Surrogate-model predictions

Within ML-predicted r2SCAN+rVV10, Hf(0001) on BeAl2O4(100) (olivine structure) (remark: this method failed a lab check: a work of adhesion's change between two substrates) is found to have a work of separation W_sep of 2.17 J/m^2. Within ML-predicted r2SCAN+rVV10, BaGeO3(001) [P2_12_12_1] covered by PrOCl(001) [P4/nmm] is found to have a work of separation W_sep of 0.31 J/m^2. Within ML-predicted r2SCAN+rVV10, R-3m PdCoO2(01-12) on Fm-3m VH2(110) is found to have a work of separation W_sep of 2.85 J/m^2. Within ML-predicted r2SCAN+rVV10, Rh(111) [Fm-3m] covered by PaAs(100) [Fm-3m] is found to have a work of separation W_sep of 4.41 J/m^2. PtP2(100) [Pa-3] covered by RbF(100) [Fm-3m] was studied in ML-predicted r2SCAN+rVV10, where its work of separation W_sep equals 0.28 J/m^2. Within ML-predicted r2SCAN+rVV10, RbI(110) [Fm-3m] covered by CdZnTe2(112) [P-4m2] [zincblende (110)] is found to have a work of separation W_sep of 0.21 J/m^2. Lu(0001) [P6_3/mmc] covered by W2C(101) [Pbcn] was studied in ML-predicted r2SCAN+rVV10, where its work of separation W_sep equals 4.56 J/m^2. Pm-3m Ti3AlN(100) on Fm-3m SrO(100) was studied in ML-predicted r2SCAN+rVV10 (remark: this method failed a lab check: work of separation), where its work of separation W_sep equals 1.05 J/m^2. NaErS2(10-14) [R-3m] covered by MnPt(001) [P4/mmm] was studied in ML-predicted r2SCAN+rVV10 (remark: this method failed a lab check: work of separation), where its work of separation W_sep equals 1.76 J/m^2. Within ML-predicted r2SCAN+rVV10, Fm-3m Co(110) on R-3 ZnPdF6(0001) (remark: this method failed a lab check: work of separation) is found to have a work of separation W_sep of 3.07 J/m^2. Within ML-predicted r2SCAN+rVV10, Fd-3m LaRh2(100) on Pnma HfSi(110) is found to have a work of separation W_sep of 3.67 J/m^2. Ta(110) [Im-3m] covered by CoSn2(100) [I4/mcm] was studied in ML-predicted r2SCAN+rVV10, where its work of separation W_sep equals 2.81 J/m^2. Within ML-predicted r2SCAN+rVV10, Te2O5(10-1) [P2_1] covered by SnSe(100) [Pnma] is found to have a work of separation W_sep of 0.7 J/m^2. Fm-3m BaO(100) on Fdd2 PtF4(100) was studied in ML-predicted r2SCAN+rVV10, where its work of separation W_sep equals 1.31 J/m^2. Within ML-predicted r2SCAN+rVV10, Pm-3m ScPt3(111) on R-3m Bi2Te2Se(0001) (remark: this method failed a lab check: work of separation) is found to have a work of separation W_sep of 1.32 J/m^2. IrSi(101) [Pnma] covered by In(101) [I4/mmm] was studied in ML-predicted r2SCAN+rVV10, where its work of separation W_sep equals 1.96 J/m^2. Within ML-predicted r2SCAN+rVV10, P63/mmc Zn(0001) on Pnma SrY2O4(100) (remark: this method failed a lab check: work of separation) is found to have a work of separation W_sep of 0.82 J/m^2. Within ML-predicted r2SCAN+rVV10, Cmcm NiB(111) on P63/mmc NiSb(10-11) is found to have a work of separation W_sep of 2.68 J/m^2. NdZn(110) [Pm-3m] covered by NbAu2(10-11) [P6/mmm] was studied in ML-predicted r2SCAN+rVV10, where its work of separation W_sep equals 2.9 J/m^2. Within ML-predicted r2SCAN+rVV10, NaCl(100) [Fm-3m] covered by SrS(100) [Fm-3m] is found to have a work of separation W_sep of 0.31 J/m^2. InGaSb2(001) [P-4m2] [zincblende (100)] covered by MoP(10-10) [P-6m2] was studied in ML-predicted r2SCAN+rVV10 (remark: this method failed a lab check: work of separation), where its work of separation W_sep equals 1.09 J/m^2. WO3(001) [P4/nmm] covered by BaSe(100) [Fm-3m] was studied in ML-predicted r2SCAN+rVV10, where its work of separation W_sep equals 0.37 J/m^2. Within ML-predicted r2SCAN+rVV10, Ni(111) on NbC(001) (rock salt structure) (remark: this method has passed no lab check, and failed one on pairs that react) is found to have a work of separation W_sep of 3.14 J/m^2. RbCaF3(100) [Pm-3m] covered by Cu3Sn(021) [Pmmn] was studied in ML-predicted r2SCAN+rVV10 (remark: this method failed a lab check: work of separation), where its work of separation W_sep equals 0.5 J/m^2.